Predictions of a model fitted to DFT for materials that may not exist (not first-principles results)

SrLaGd2Cu2TaO10 (space group P-1) was studied in ML-r2SCAN+U, with HSE06's ε∞, where its static permittivity equals 29.0.
amorphous In34As24Te18Se24 was studied in ML-r2SCAN+rVV10 (remark: a learned potential made the glass), where its formation energy equals -0.28 eV/atom.
Within ML-HSE06 hybrid DFT, monoclinic Sr3Sb2O8 (space group C2/c, monoclinic) is found to have an electronic permittivity of 3.17.
monoclinic FrPb2P5O15 (space group Pc, monoclinic) was studied in ML-r2SCAN meta-GGA, where its hole mass equals 5.7 m_e.
Ag2TcF6 (space group P42/mnm) (at 300 K) was studied in ML-r2SCAN meta-GGA, where its isotopically pure lattice thermal conductivity equals 0.77 W/(m K).
Within ML-r2SCAN meta-GGA, monoclinic Sr2UF8 (space group C2/m, monoclinic) is found to have a bulk modulus of 75 GPa.
rhombohedral Sc2Ti3Co3Cu2Sn2Sb3 (space group R3m, rhombohedral) was studied in ML-r2SCAN meta-GGA, where its shear modulus equals 71 GPa.
Within ML-r2SCAN meta-GGA, (Po,Mg)Ox-inserted amorphous SiO2/HfO2 at a cation dose of 10.9×10¹⁴ cm⁻² (50% Po, 50% Mg) (remark: a learned potential made the glass; this method failed a lab check; the HfO2 is largely crystalline) is found to have a threshold shift of -0.708 V.
Within ML-r2SCAN meta-GGA, the orthorhombic TiVCo(001) surface (space group Cmcm, orthorhombic) is found to have an adsorption energy of H by r2SCAN of -1.11 eV.
Be8U3Te5O32 (space group P-1) was studied in ML-r2SCAN meta-GGA, where its mean lattice thermal conductivity with one isotope of each element at 300 K by the Boltzmann equation in r2SCAN equals 10.3 W/(m K).
Within ML-DFT (PBEsol), triclinic Mg3Cd3Ge2N8 (space group P1, triclinic) is found to have an energy of formation of -0.18 eV/atom.
a-TiTe2 in contact with GaN was studied in ML-r2SCAN with hybrid band edges (remark: a learned potential made the glass; this method failed a lab check), where its electron barrier equals 0.86 eV.